Estimates, from a fitted model

Columns: ML-estimated refractive index; ML-estimated indentation hardness [GPa]
SnCaNa2O4: 1.8 4.07